| formula | symmetry | system | method | remark | result |
|---|---|---|---|---|---|
| pyrochlore Tl2Mn2O7 (331) surface | - | - | ML-RPBE | - | adsorption energy of Cl by RPBE 0.32 eV |
| RbCaMg2F8 | #145 | - | ML-r2SCAN | - | formation energy -3.45 eV per atom |
| AlGa7Cu8Ge8P24 | I-42d | - | ML-r2SCAN+rVV10 | - | plasma frequency 2.67 eV |
| GaAs3N6 | Cmc21 | - | ML-r2SCANh | without LO-TO splitting | highest zone-center phonon 1117 cm⁻¹ |
| Ta2Nb5Pt | #139 | - | ML-r2SCAN | - | shear modulus 75 GPa |
| FrCoF6 | #166 | - | ML-HSE06 | - | estimated band gap 2.96 eV |
| double perovskite Ba2ZnMoO6 | - | gold on the molybdenum site | ML-r2SCAN with HSE06 band edges | further charges may be stable | transition level above valence band (+1/0) 0.94 eV |
| TiIrPdGa | #119 | - | ML-r2SCAN | - | shear modulus 77 GPa |
| BH19C20N3O3F5 | #2 | - | ML-r2SCAN+rVV10 | - | formation energy -0.46 eV per atom |
| Pm-3m Cu3Au(111)/Pnma BiF3(101) | - | - | ML-r2SCAN+rVV10 | this method failed a lab check | work of separation 0.60 J/m² |
| ScCo on AlN(10-10) | - | - | ML-r2SCAN | - | interface energy 1.67 J/m² |
| Y4RuI4 | #15 | - | ML-r2SCAN+rVV10 | - | hole mass 2.02 m_e |
| Im-3m Ra(110) on P63/mmc Os(10-10) | - | - | ML-r2SCAN+rVV10 | this method failed a lab check | work of separation 2.40 J/m² |
| In0.125Al0.75Ga0.125As/InN on GaN(0001) | - | - | ML-HSE06 + SOC | this method failed a lab check | electron barrier from the first layer into the second -1.23 eV |
| Pt(111)/LiAlO2(100) interface | - | - | ML-r2SCAN+rVV10 | this method failed a lab check | work of separation 0.68 J/m² |
| Rb4CdP2 | R-3m | Cd on P's site | ML-HSE06 | further charges may be stable | transition level above valence band (+1/0) 0.92 eV |
| Sr4Bi2O | #107 | lead on the bismuth site | an ML model of the study of a defect (r2SCAN+rVV10, against HSE06's band edges, with one trapped carrier's self-interaction removed) | further charges may be stable | defect's formation energy in mid-gap, under the growth that favours it 0.28 eV |
| R-3m CuCrO2(1-102) deposited on Fm-3m NaBr(100) | - | - | ML-r2SCAN+rVV10 with HSE06 band edges | - | valence offset (film less substrate) 1.63 eV |
| ZnSn(SiO3)2 (0001) surface | #148 | - | ML-r2SCAN | - | ionization energy 5.62 eV |
| ZrCu5–6H-SiC(000-1) interface | - | - | ML-r2SCAN | - | interface energy 1.38 J/m² |
| Cs4BaTi4Cd2O13 | #2 | - | ML-r2SCAN, without spin-orbit coupling, over all directions | - | electron effective mass 0.73 electron masses |
| SrPTe3 (2L) | - | - | ML-r2SCAN+rVV10 | this method failed a lab check | work of separation 0.272 J/m² |
| AgAsTeO6 | #149 | - | ML-r2SCAN+U | - | formation energy -1.07 eV per atom |
| amorphous TiO2–HfO2–Lu2O3 (44.7 mol% TiO2, 43.6 mol% HfO2, 11.7 mol% Lu2O3) | - | - | ML-r2SCAN with HSE06's shift | a learned potential made the glass; this method failed a lab check | estimated Tauc gap 4.30 eV |